Surrogate-model predictions

cubic AlAs, nearest-neighbor pair of a Cr_i interstitial and fluorine substituting for arsenic
functional: estimated HSE06
complex binding energy, F_As(0) + Cr_i(0) → F_As–Cr_i(0): 1.32 eV